crystal  space group  method  remark  predicted least direct gap with spin-orbit coupling [eV]
Rb3IF2  Imm2  ML-r2SCAN+rVV10  -  4.12
Mg2CdTe3  P42/mnm  ML-DFT-HSE06  -  2.43
FrY(BH4)4  I41/a  ML-DFT-r2SCAN  -  6.40
Ca2(OH)2BrF  P3m1  ML-DFT-HSE06  -  5.65
AgNaI2  C2/m  ML-DFT-HSE06  -  3.30
Ag3ICl2  Imm2  ML-r2SCAN+rVV10  -  1.45
LiBi2O3F  P21/m  ML-r2SCAN+rVV10  -  2.44
BiSnF5  Pmn21  ML-r2SCAN+rVV10  -  3.30
Ag2HfCl6  P21  ML-r2SCAN+rVV10  -  3.07
K2TeCl6  P41212  ML-DFT-HSE06  -  3.37
Cs2TaO3F  I4mm  ML-DFT-HSE06  -  4.51
SmAlGeF10  P-3m1  ML-DFT-HSE06  4f levels left out  9.03
Cs4YbI6  R-3c  ML-r2SCAN+rVV10  -  0.75
Cs2PoAs2I2Cl6  Imm2  ML-DFT-HSE06  -  1.48
AgSn2Br5  C2/c  ML-r2SCAN+rVV10  -  2.16
B2H6Cl4SSb  P21/c  ML-r2SCAN+rVV10  -  3.36